Estimates, from a fitted model

For each compound: ML-estimated band gap energy [eV]; ML-estimated average atomic volume [Å³ per atom]; ML-estimated zero-frequency dielectric constant; ML-estimated formation enthalpy [eV atom⁻¹]; ML-estimated bulk modulus [GPa]
Na₂Zn₆Ge₃Te₁₂Se: 1.1 29 12.8 -0.45 28.3
La0.4Ce0.6Br3: 3.8 31 9.6 -2.29 28.6
NiMo0.16W0.84O4: 2.6 10.7 14.1 -1.91 171
RbBi₅PtPbO₁₁: 2.0 16.5 42.4 -1.22 60
Ba₂ScInTe₅: 1.2 35 16.0 -1.42 31.9
Gd₀.₃Sm₂.₇Te₄: 0.59 31 20.8 -1.66 56
Na₃MoF₉: 4.5 13.6 6.2 -2.82 28.8
Sr3Dy2P4S16: 3.1 24 10.6 -1.33 38.2
Ba₂GaO₃I: 4.2 22 11.2 -2.63 52
Ga₂S₂.₉₂Te₀.₀₈: 2.9 22 9.5 -1.00 44.3
RbBaPS₄ (Pnma): 3.9 28 9.2 -1.44 21.7
H₆La₀.₉₈O₁₂P₃Sm₀.₀₂: 7.7 11.1 6.1 -2.16 42.0
Ga0.4In0.6As0.76P0.24: 1.0 25 13.8 -0.35 68
YIn₅Te₉: 0.9 35 16.1 -0.60 26.8
Li₂GeS₃ (lithium metathiogermanate): 3.3 20 7.6 -1.04 37.3
Na₂AlAg₆SbO₈: 1.8 13.8 11.7 -1.19 87
Sr3.6Sn0.4Se3S (R-3m): 2.9 29 12.4 -2.15 47.7
Rb₃CoI₄NO₃: 2.5 33 5.7 -1.13 15.2
La₅IO₇: 4.8 19.0 18.1 -3.65 85
LiInO₀.₀₈S₁.₉₂: 3.4 22 8.1 -1.11 42.0
Mg₃V₂Bi₂O₁₁: 2.8 13.2 12.9 -2.37 74
GdCd₄B₃S₁₀: 2.7 21 11.2 -0.85 47.4
Cu₀.₉₄Yb₀.₀₆O: 1.3 10.6 13.7 -0.95 144
Sb2Te2.69Se0.31: 0.33 32 197 -0.14 37.9